ordered Ba0.5Sr0.5In2SnSe6 [Pm] was studied in ML-r2SCAN, where its E_g (r2SCAN, no SOC) equals 1.43 eV. Within ML-r2SCAN, SrSiHg2F8 [I-4m2] is found to have an E_g (r2SCAN, no SOC) of 2.91 eV. Within ML-r2SCAN, Ca3YBi3 [Pca21] is found to have an E_g (r2SCAN, no SOC) of 0.55 eV. Within ML-r2SCAN, Cs2KScAs2 [Ibam] is found to have an E_g (r2SCAN, no SOC) of 1.40 eV. Within ML-r2SCAN, C6H5BrN2O2 [Pna21] is found to have an E_g (r2SCAN, no SOC) of 2.08 eV. K2Li6HfSnS8 [Pnma] was studied in ML-r2SCAN, where its E_g (r2SCAN, no SOC) equals 2.76 eV. Within ML-r2SCAN, C6H5ClN2O2 [Pna21] is found to have an E_g (r2SCAN, no SOC) of 2.16 eV. Within ML-r2SCAN, K2SrCdSb2 [P-4m2] is found to have an E_g (r2SCAN, no SOC) of 0.85 eV. Within ML-r2SCAN, Nb3O7Br [Pnma] is found to have an E_g (r2SCAN, no SOC) of 1.83 eV. Within ML-r2SCAN, SrMg4Se6 [P1] is found to have an E_g (r2SCAN, no SOC) of 2.16 eV. TlLaP2S6 [P21/c] was studied in ML-r2SCAN, where its E_g (r2SCAN, no SOC) equals 2.77 eV. Sr2LaTaO6 [P21/c] was studied in ML-r2SCAN, where its E_g (r2SCAN, no SOC) equals 4.28 eV. Within ML-r2SCAN, Y2Si3O3N4 [P21] is found to have an E_g (r2SCAN, no SOC) of 4.04 eV. NH4(HF)7F [P42/nmc] was studied in ML-r2SCAN, where its E_g (r2SCAN, no SOC) equals 8.25 eV. Within ML-r2SCAN, K2Sc2H2O3 [C2/m] is found to have an E_g (r2SCAN, no SOC) of 3.87 eV. CuP2 [P43212] was studied in ML-r2SCAN, where its E_g (r2SCAN, no SOC) equals 1.21 eV. AgAc4BO8 [Cmmm] was studied in ML-r2SCAN, where its E_g (r2SCAN, no SOC) equals 2.30 eV. BaIn4Si7As2P12 [I4/m] was studied in ML-r2SCAN, where its E_g (r2SCAN, no SOC) equals 1.19 eV. Within ML-r2SCAN, Pr2CdO4 [C2/m] (remark: 4f levels left out) is found to have an E_g (r2SCAN, no SOC) of 2.90 eV. Within ML-r2SCAN, Si6H8N6 [C2/c] is found to have an E_g (r2SCAN, no SOC) of 4.63 eV. Rb9Ge6Te11P6 [P1] was studied in ML-r2SCAN, where its E_g (r2SCAN, no SOC) equals 1.05 eV. Within ML-r2SCAN, Cs3AsTeS3 [R3c] is found to have an E_g (r2SCAN, no SOC) of 2.10 eV. RbYCl4 [Cmcm] was studied in ML-r2SCAN, where its E_g (r2SCAN, no SOC) equals 5.04 eV. Within ML-r2SCAN, K4SnGeSe6 [P1] is found to have an E_g (r2SCAN, no SOC) of 2.13 eV.